Estimates from a network trained on simulations for materials that may not exist

ML-r²SCAN run on Ba₂InAmO₆ [Fm3̄m] finished: ΔH_f (incl. SOC) = -2.74 eV/atom
ML-r2SCAN+rVV10 run on Y2SeO2 [Immm] finished: T_D = 339 K
ML-r2SCAN shifted to the HSE06 gap run on GeS2O7 [P21/c] finished: real refractive index (589 nm) = 1.73
ML-r²SCAN run on AlTi₃N₂ MAX phase finished: imaginary part of the interband dielectric function at 0.75 eV = 38.2
ML-r²SCAN run on AgNb3O8 [C2/m] finished: electron effective mass m_e* along the c direction = 1.89 m_0
ML-r²SCAN run on LaRh₄Al₈ [I4/mmm] finished: cohesive energy = 5.04 eV/atom
ML-r2SCAN+U run on SrHfMg₁₄CoCu₂O₁₉ [C2/m], at 300 kelvin finished: κ_L along c = 4.1 W m-1 K-1
ML-r²SCAN run on Y₈Co₂C [C2/m] finished: 13 component of the elastic stiffness tensor in Voigt notation = 32 GPa
ML-r²SCAN run on Hg2Te2O7 [P-1] finished: Debye temperature θ_D from the average phonon frequency = 628 K
ML-r²SCAN run on Hf₃Bi₈Mo [R3m] finished: density of states at the Fermi level with spin-orbit coupling = 0.366 per eV per atom
ML-r2SCAN+rVV10 run on Pb₄MnSn₁₁Se₁₆ [Cm] finished: E(lowest non-FM order) − E(FM) = -3 meV per magnetic atom
ML-r2SCAN+U run on Ti₂MnSnO₆ [P6₃/mmc] finished: F_vib(600 K) = -59 meV per atom
ML-r²SCAN run on YHf₂Mo₉ [R3̄m] finished: 33 component of the elastic stiffness tensor in Voigt notation = 294 GPa
ML-r²SCAN run on ScIn₃ [R3̄m] finished: R at λ = 550 nm = 68.6 %
ML-r²SCAN run on TaVGaMo [F4̄3m] finished: modulus of elasticity in tension = 164 GPa
ML-r²SCAN run on SrCaZn₁₂Pd₄ [P4/mmm] finished: cohesive energy = 2.45 eV/atom
ML-r²SCAN run on Ti6BBi2 [P-62m] finished: average interband contribution to Im(ε) in the 800–2500 nm range = 40.2
ML-r²SCAN run on Ba10Ca3Ge6Bi6 [I4122] finished: T_D = 185 K
ML-r²SCAN run on Y₅Mg₄Hf [P4/mmm] finished: Pugh ratio (K/G) = 1.75
ML-r²SCAN run on Mg₄AuGa [R3̄m] finished: reflectance at the local minimum of the reflection spectrum = 40.3 %
ML-r²SCAN run on Sc₁₉Ga₄Si₃Ir₃Rh₂ [I222] finished: ρλ product along the best axis = 34.7 ×10⁻¹⁶ Ω m²
ML-r²SCAN run on KAgGdTaO₅ [P4/nmm], neutral tantalum-site vacancy, under tantalum-rich conditions finished: defect formation energy (no ionic relaxation) = 18.9 eV
ML-r²SCAN run on MgGaAl₄ [Cmmm] finished: modulus of elasticity in tension = 85 GPa
ML-r2SCAN shifted to the HSE06 gap run on SrBiO₂Cl [Cmcm] finished: real refractive index (589 nm) = 2.03
ML-r²SCAN run on Sc₁₃AlPdRu₂Rh₁₁ [P6̄2m] finished: B = 151 GPa
ML-r2SCAN+rVV10 run on LiMgCdAlTe₄ [I4̄] finished: cohesive energy = 3.10 eV/atom
ML-r2SCAN+rVV10 run on Ba₄MnSb₄ [P4₂/nmc] finished: spin polarization P of the electric current = 100 %
ML-r²SCAN run on LaBaAl₃ [I4mm] finished: negative ratio of transverse to axial strain = 0.229
ML-r2SCAN+U run on BaSrNiMoO6 [F-43m], neutral O vacancy finished: change in total cell magnetization due to one vacancy = 0.958 μ_B
ML-r²SCAN run on La₃AgTeS₇ [P6₃], (112̄3) surface plane, from the bulk band edges finished: E_vac − E_CBM = 3.41 eV
ML-HSE run on BaSi₂S₅ [Pnma], sulfur self-interstitial (remark: further charges may be stable) finished: E_CBM - E(0/−1) = 1.31 eV
ML-r2SCAN with spin–orbit coupling run on K2FeBr2F2 [Cmmm] finished: VB spin splitting = 0.00 meV